Neural-network predictions (not simulated directly).

Fe–W–As–P amorphous alloy (54 at.% Fe, 16 at.% W, 16 at.% As and 14 at.% P) | ML-DFT (r2SCAN) (remark: a learned potential made the glass; the modulus is about 15% above a fully relaxed glass's) | Young's modulus of elasticity 126 GPa
amorphous Si51Pd26Ta23 | ML-DFT (r2SCAN) (remark: a learned potential made the glass; the modulus is about 15% above a fully relaxed glass's) | Young's modulus of elasticity 142 GPa
a-Ge–Sb–Te–Se (19 at.% Ge, 6 at.% Sb, 41 at.% Te and 34 at.% Se) | ML-r2SCAN+rVV10 (remark: a learned potential made the glass) | Young's modulus of elasticity 17.4 GPa
amorphous Ge23As59Nb18 | ML-r2SCAN+rVV10 (remark: a learned potential made the glass) | Young's modulus of elasticity 59 GPa
amorphous zirconium lanthanum titanium oxide (La/(Zr+La+Ti) = 0.17, Ti/(Zr+La+Ti) = 0.13) | ML-r2SCAN+rVV10 (remark: a learned potential made the glass) | Young's modulus of elasticity 124 GPa
a-SiBON (34.1 at.% Si, 8.5 at.% B, 10.3 at.% O and 47.1 at.% N) | ML-r2SCAN+rVV10 (remark: a learned potential made the glass) | Young's modulus of elasticity 217 GPa
amorphous Si63K18Na11P8 oxide | ML-r2SCAN+rVV10 (remark: a learned potential made the glass) | Young's modulus of elasticity 41.9 GPa
a-SiBC (atomic ratio Si:B:C = 85:9:6) | ML-DFT (r2SCAN) (remark: a learned potential made the glass; the modulus is about 15% above a fully relaxed glass's) | Young's modulus of elasticity 103 GPa
a-GaH (atomic ratio Ga:H = 90:10, ρ = 2.308 g/cm³) | ML-r2SCAN+rVV10 (remark: a learned potential made the glass) | Young's modulus of elasticity 84 GPa
amorphous Te65Bi28Ni4Si3 oxide | ML-r2SCAN+rVV10 (remark: a learned potential made the glass) | Young's modulus of elasticity 42.9 GPa
a-Ta–C (56 at.% Ta and 44 at.% C, ρ = 1.868 g/cm³) | ML-r2SCAN+rVV10 (remark: a learned potential made the glass) | Young's modulus of elasticity 196 GPa
a-Ga–Sb–S (27 at.% Ga, 16 at.% Sb and 57 at.% S) | ML-r2SCAN+rVV10 (remark: a learned potential made the glass) | Young's modulus of elasticity 34.1 GPa
Co–W–Ge amorphous alloy (57 at.% Co, 11 at.% W and 32 at.% Ge) | ML-DFT (r2SCAN) (remark: a learned potential made the glass; the modulus is about 15% above a fully relaxed glass's) | Young's modulus of elasticity 138 GPa
amorphous aluminum titanium tantalum hafnium oxide (Ti/(Al+Ti+Ta+Hf) = 0.22, Ta/(Al+Ti+Ta+Hf) = 0.08, Hf/(Al+Ti+Ta+Hf) = 0.04) | ML-r2SCAN+rVV10 (remark: a learned potential made the glass) | Young's modulus of elasticity 148 GPa
amorphous silicon tungsten zirconium oxide (W/(Si+W+Zr) = 0.31, Zr/(Si+W+Zr) = 0.3) | ML-r2SCAN+rVV10 (remark: a learned potential made the glass) | Young's modulus of elasticity 55 GPa
amorphous Ge20Sb4Te67S9 | ML-r2SCAN+rVV10 (remark: a learned potential made the glass) | Young's modulus of elasticity 19.7 GPa
a-Ge–Sb–Te–Se (18 at.% Ge, 18 at.% Sb, 17 at.% Te and 47 at.% Se) | ML-r2SCAN+rVV10 (remark: a learned potential made the glass) | Young's modulus of elasticity 17.9 GPa
amorphous indium magnesium gallium oxide (Mg/(In+Mg+Ga) = 0.27, Ga/(In+Mg+Ga) = 0.13) | ML-r2SCAN+rVV10 (remark: a learned potential made the glass) | Young's modulus of elasticity 114 GPa
amorphous silicon titanium germanium barium oxide (Ti/(Si+Ti+Ge+Ba) = 0.21, Ge/(Si+Ti+Ge+Ba) = 0.16, Ba/(Si+Ti+Ge+Ba) = 0.07) | ML-r2SCAN+rVV10 (remark: a learned potential made the glass) | Young's modulus of elasticity 59 GPa
amorphous hafnium germanium indium gallium oxide (Ge/(Hf+Ge+In+Ga) = 0.24, In/(Hf+Ge+In+Ga) = 0.22, Ga/(Hf+Ge+In+Ga) = 0.07) | ML-r2SCAN+rVV10 (remark: a learned potential made the glass) | Young's modulus of elasticity 116 GPa
amorphous aluminum silicon phosphorus oxide (Si/(Al+Si+P) = 0.21, P/(Al+Si+P) = 0.04) | ML-r2SCAN+rVV10 (remark: a learned potential made the glass) | Young's modulus of elasticity 127 GPa
a-SiCaON (32 at.% Si, 12.4 at.% Ca, 13.9 at.% O and 41.7 at.% N) | ML-r2SCAN+rVV10 (remark: a learned potential made the glass) | Young's modulus of elasticity 151 GPa
Zr–Y amorphous alloy (62 at.% Zr and 38 at.% Y) | ML-DFT (r2SCAN) (remark: a learned potential made the glass; the modulus is about 15% above a fully relaxed glass's) | Young's modulus of elasticity 50.6 GPa
a-Ga–Te–Se (10 at.% Ga, 41 at.% Te and 49 at.% Se) | ML-r2SCAN+rVV10 (remark: a learned potential made the glass) | Young's modulus of elasticity 19.1 GPa